(110)-oriented cubic Sr2ZnRhO6 surface (No. 225), from the bulk band edges
functional: ML-DFT-HSE06
E_vac − E_VBM: 6.98 eV

(010)-oriented triclinic FeMo3Se4 surface (No. 2), from the bulk band edges
functional: ML-DFT-r2SCAN
E_vac − E_VBM: 5.08 eV

(110)-oriented monoclinic La6AlV2MoS14 surface (No. 8), from the bulk band edges
functional: ML-DFT-r2SCAN
E_vac − E_VBM: 4.09 eV

Mn2FeSbO6 (R3), (10-14) surface, from the bulk band edges
functional: ML-r2SCAN+U
E_vac − E_VBM: 6.07 eV

(001)-oriented tetragonal BeTa2SiO8 surface (No. 119), from the bulk band edges
functional: ML-DFT-HSE06
E_vac − E_VBM: 8.55 eV

Lu2MoO6 (P2/c), (110) surface, from the bulk band edges
functional: ML-DFT-HSE06
E_vac − E_VBM: 8.19 eV

Sc2Si2O7 (C2/m), (010) surface, from the bulk band edges
functional: ML-DFT-r2SCAN
E_vac − E_VBM: 6.61 eV

(011)-oriented monoclinic Hg(PF6)Cl surface (No. 5), from the bulk band edges
functional: ML-DFT-HSE06
E_vac − E_VBM: 9.62 eV

(110)-oriented monoclinic Bi2O2Te surface (No. 15), from the bulk band edges
functional: ML-r2SCAN+rVV10
E_vac − E_VBM: 4.61 eV

(010)-oriented monoclinic Y2InHfO6 surface (No. 14), from the bulk band edges
functional: ML-DFT-r2SCAN
E_vac − E_VBM: 4.57 eV

(110)-oriented cubic TiVF6 surface (No. 225), from the bulk band edges
functional: ML-r2SCAN+U
E_vac − E_VBM: 5.40 eV

(001)-oriented monoclinic TlSc3S5 surface (No. 11), from the bulk band edges
functional: ML-DFT-r2SCAN
E_vac − E_VBM: 5.19 eV

(111)-oriented monoclinic AuGeTeO6 surface (No. 15), from the bulk band edges
functional: ML-DFT-HSE06
E_vac − E_VBM: 7.77 eV

(010)-oriented monoclinic Ca3B4C4N2 surface (No. 9), from the bulk band edges
functional: ML-DFT-HSE06
E_vac − E_VBM: 3.87 eV

(170)-oriented orthorhombic GeS3 surface (No. 63), from the bulk band edges
functional: ML-r2SCAN+rVV10
E_vac − E_VBM: 5.57 eV

CoSi4N6 (Pnnm), (110) surface, from the bulk band edges
functional: ML-DFT-r2SCAN
E_vac − E_VBM: 5.46 eV

(212)-oriented triclinic Li3Fe2O5 surface (No. 2), from the bulk band edges
functional: ML-DFT-HSE06
E_vac − E_VBM: 5.90 eV

(100)-oriented tetragonal SrGa8Te2Se9 surface (No. 113), from the bulk band edges
functional: ML-DFT-HSE06
E_vac − E_VBM: 5.68 eV

(010)-oriented monoclinic CaAg2HfO4 surface (No. 3), from the bulk band edges
functional: ML-DFT-HSE06
E_vac − E_VBM: 5.81 eV

(001)-oriented monoclinic MgSnO2 surface (No. 14), from the bulk band edges
functional: ML-DFT-r2SCAN
E_vac − E_VBM: 5.11 eV

(100)-oriented monoclinic MgSiO3 surface (No. 15), from the bulk band edges
functional: ML-DFT-r2SCAN
E_vac − E_VBM: 6.22 eV

(01-12)-oriented trigonal CuMg2ScO4 surface (No. 164), from the bulk band edges
functional: ML-DFT-HSE06
E_vac − E_VBM: 5.07 eV

LuInPO (R-3m), (10-11) surface, from the bulk band edges
functional: ML-DFT-HSE06
E_vac − E_VBM: 3.94 eV

(01-11)-oriented trigonal Ce2N2S surface (No. 164), from the bulk band edges
functional: ML-DFT-r2SCAN
E_vac − E_VBM: 5.05 eV